# Properties predicted by machine learning for materials that may not exist (not calculations)

Cmcm YGe(010) on R-3m KErS2(0001) by ML-r2SCAN+rVV10 (remark: this method failed a lab check) → ideal work of separation 0.31 J/m2
P-1 Te3SeO8 (001) on C2/m Ga2O3 (100) by ML-r2SCAN+rVV10 (remark: this method failed a lab check) → ideal work of separation 0.46 J/m2
P-6m2 WN (10-12) on Fm-3m ThGe (100) by ML-r2SCAN+rVV10 (remark: this method failed a lab check) → ideal work of separation 3.41 J/m2
I4/mcm Co2B (110) on I4_1/amd BaCu2O2 (001) by ML-r2SCAN+rVV10 (remark: this method failed a lab check) → ideal work of separation 2.33 J/m2
P63/mmc Nb2GaC(0001) on R-3m AgScO2(0001) by ML-r2SCAN+rVV10 (remark: this method failed a lab check) → ideal work of separation 2.30 J/m2
Im-3m Li (111) on Pcca BiGaO3 (001) by ML-r2SCAN+rVV10 (remark: this method failed a lab check) → ideal work of separation 2.19 J/m2
Pnma YScO3 (100) on P4_12_12 TeO2 (101) by ML-r2SCAN+rVV10 (remark: this method failed a lab check) → ideal work of separation 1.19 J/m2
Im-3m Li (100) on Pa-3 RuS2 (100) by ML-r2SCAN+rVV10 (remark: this method failed a lab check) → ideal work of separation 1.96 J/m2
P-4m2 Ga2AsP (001) [zincblende (100)] on C2/m NbSb2 (20-1) by ML-r2SCAN+rVV10 (remark: this method failed a lab check) → ideal work of separation 1.03 J/m2
Im-3m Fe(110) on R-3m Sb2Te3(0001) by ML-r2SCAN+rVV10 (remark: this method failed a lab check) → ideal work of separation 1.68 J/m2
Pnma NiGe(001) on Pm-3m BaZrO3(100) by ML-r2SCAN+rVV10 (remark: this method failed a lab check) → ideal work of separation 1.26 J/m2
I-4 ZnAl2Se4(100) on R-3m PtCoO2(0001) by ML-r2SCAN+rVV10 (remark: this method failed a lab check) → ideal work of separation 2.71 J/m2
P-62m TaN (10-10) on P6/mmm ZrB2 (10-11) by ML-r2SCAN+rVV10 (remark: this method failed a lab check) → ideal work of separation 4.02 J/m2
R-3m CaCN2(01-12) on Pnma IrSi(010) by ML-r2SCAN+rVV10 (remark: this method failed a lab check) → ideal work of separation 1.19 J/m2
P4/nmm WO3 (001) on Pnma LaGaO3 (001) by ML-r2SCAN+rVV10 (remark: this method failed a lab check) → ideal work of separation 1.20 J/m2
F-43m GaP (100) on P4/mmm BaNb7O9 (001) by ML-r2SCAN+rVV10 (remark: this method failed a lab check) → ideal work of separation 1.18 J/m2
P-3m1 HfS2(0001) on Fm-3m CaS(100), fit 2 by ML-r2SCAN+rVV10 (remark: this method failed a lab check) → ideal work of separation 0.32 J/m2
F-43m GaP(110) on I4/mmm Ba2ZnN2(001) by ML-r2SCAN+rVV10 (remark: this method failed a lab check) → ideal work of separation 0.56 J/m2
Pnnm NiSb2 (101) on Pm-3m CsBr (110) by ML-r2SCAN+rVV10 (remark: this method failed a lab check) → ideal work of separation 0.30 J/m2
P63/mmc Ru(10-11) on Pnnm OsAs2(101) by ML-r2SCAN+rVV10 (remark: this method failed a lab check) → ideal work of separation 4.18 J/m2
P6_3/mmc Ta2GaC (0001) on Pm-3m BaSnO3 (110) by ML-r2SCAN+rVV10 (remark: this method failed a lab check) → ideal work of separation 3.59 J/m2
C2/m SrBi2O4 (100) on R-3m RbLaSe2 (10-11) by ML-r2SCAN+rVV10 (remark: this method failed a lab check) → ideal work of separation 0.25 J/m2
Pm-3m RuAl(110) on Cmc21 MoP2(010) by ML-r2SCAN+rVV10 (remark: this method failed a lab check) → ideal work of separation 3.07 J/m2
R-3m Ti5Al2C3 (0001) on I4/mmm Ba2PbO4 (001) by ML-r2SCAN+rVV10 (remark: this method failed a lab check) → ideal work of separation 4.01 J/m2